crystal & space group & method & bulk modulus B0 [GPa] \\
\hline
SnNb₄C₃ & P6₃/mmc, hexagonal & ML-DFT (r2SCAN) & 218 \\
Ag₂NiAl₁₃MgCa & Amm2, orthorhombic & ML-DFT (r2SCAN) & 83 \\
RbPHSe₃ & C2/m, monoclinic & ML-r2SCAN+rVV10 & 16.3 \\
AuAgSe & C2/m, monoclinic & ML-r2SCAN+rVV10 & 38.1 \\
H18Pb2C27Br2O10 & P312 & ML-DFT (r2SCAN) & 23.1 \\
KYbHf₂O₆ & P3̄m1, trigonal & ML-DFT (r2SCAN) & 148 \\
PtLaSb & P6₃mc, hexagonal & ML-DFT (r2SCAN) & 91 \\
In₄Y₄Te₂S₇ & P1̄, triclinic & ML-DFT (r2SCAN) & 36.8 \\